Estimated by a model fitted to DFT

* InSb (100) [F4̄3m]/NaI (100) [Fm3̄m]: ML-predicted r2SCAN+rVV10 interfacial work of separation 0.39 J m-2